Estimated by a model fitted to DFT

At the ML-HSE06 level, the Ga_Zn-V_Ga pair in crystalline InGaZnO4, with Ga and Zn ordered in rows shows an association energy for Ga_Zn(+1) + v_Ga(0) + h⁺ → Ga_Zn–v_Ga(+2) of 0.43 eV. At the ML-predicted HSE06 level, one F atom in place of a host O atom and the Li_i defect side by side in monoclinic HfO2 shows a defect-pair binding energy for F_O(+1) + Li_i(-1) → F_O–Li_i(0) of 0.62 eV. According to surrogate HSE06, Sn on Ge's site next to interstitial F in α-quartz GeO2 has a binding energy (attraction positive) for Sn_Ge(0) + F_i(-1) → Sn_Ge–F_i(-1) of 0.33 eV. At the ML-predicted HSE06 level, Sn at a site normally held by Y and the B_Y substitutional defect on neighbouring sites in cubic Y2O3 shows a binding energy (positive if they attract) (B_Y(-1) + Sn_Y(-1) → B_Y–Sn_Y(-2)) of 0.64 eV.